Estimates, from a fitted model

For each compound: ML-estimated melting temperature [K]; ML-estimated Debye temperature [K]
As2TeF14 | 345 186
PHg3 | 495 103
CrGeIr | 1586 316
Ce26Ru8Bi9 | 1244 143
Ba2MgMnSi2S8 | 1409 279
P3Ge5 | 945 337
KTl4 | 618 95.8
Cu3AuS2 | 1113 196